Crystal	Symmetry	Method	Average electron effective mass [mₑ]
MgTiPd2Bi2	I-42d, #122	ML-r2SCAN	0.81
Ge17H18ClRhO	P-1, #2	ML-r2SCAN+rVV10	1.07
Li6Cd5SnSb4	I-4, #82	ML-r2SCAN	0.167
ZrSnGeO6	P42nm, #102	ML-r2SCAN+U	0.47
Cs2SnGeTe3Se3	P-1	ML-r2SCAN+rVV10	1.09
CsMnH3	C2/c, #15	ML-r2SCAN+U	1.71
Ba2NpF8	C2/m, #12	ML-r2SCAN	32
ZnCo(SeO4)2	Cm, #8	ML-r2SCAN+U	0.45
C14H12CdN4O5S2	C2/c, #15	ML-r2SCAN+rVV10	7.7
Mg2CrPuO6	R3, #146	ML-r2SCAN+U	8.3
BiF3	P63/m, #176	ML-r2SCAN	1.68
RbYBiCl6	C2, #5	ML-r2SCAN+U+rVV10	4.9